1. Mn6H8Cl2N4Te2 (space group P-42m): ML-r²SCAN+rVV10 shifted to the HSE06 gap direct absorption at 589 nm 0.0 per μm
2. MgAu2F8 (space group P21/c), at 300 K: ML-r2SCAN meta-GGA frequency below which heat is carried (50%) 34.4 cm-1
3. Ag2In2SnS6 (space group Cc): ML-r2SCAN meta-GGA widest phonon gap 42 cm-1
4. Co-B-Zr-Mo metallic glass (29 at.% B, 12 at.% Zr and 4 at.% Mo, balance Co): ML-r2SCAN meta-GGA (remark: a learned potential made the glass) mean coordination 11.7
5. Y3Ag2CuZr3 (space group P-62m): ML-r2SCAN meta-GGA rms Fermi velocity 2.38 ×10⁵ m/s
6. triclinic Na2V2NiO7 (space group P-1): ML-r²SCAN+U and HSE06 reflectance below the gap 0.088
7. orthorhombic BaZn6Ni9Sn2 (space group Fmm2): ML-r2SCAN meta-GGA Debye temperature 312 K
8. monoclinic La2Al2CuSiAs9Au3 (space group C2): ML-r2SCAN meta-GGA mean sound speed 2.25 km/s
9. monoclinic Sr16Mn3Cu3N16 (space group C2/m): ML-r2SCAN meta-GGA interband ε2 (5 eV) 4.31
10. K2Cu4Co2Se5 (space group I-4): ML-DFT (PBEsol) lead of parallel spins over the best other order -24 meV per magnetic atom
11. Au5Ir2Te7 (space group Pmn21): ML-r²SCAN+rVV10 lowest plasma frequency 1.57 eV
12. tetragonal CsKMnGeBr6 (space group I4/m): ML-r²SCAN+rVV10 density 4.07 g/cm³
13. tetragonal InSbPPd2Pt7 (space group I-4m2): ML-r2SCAN meta-GGA reflectance (650 nm) 60.4 %
14. orthorhombic CaMnGa (space group Pnma): ML-r2SCAN meta-GGA daylight through a 10 nm film 26.7 %
15. LaAsTe(101) (Pnma) covered by Ca(111) (Fm-3m): ML-r²SCAN+rVV10 shortest distance across 2.97 Å
16. monoclinic FeGa7(BAs4O16)(AsO4)5 (space group Pc): ML-r²SCAN with spin–orbit coupling valence spin splitting 0.00 meV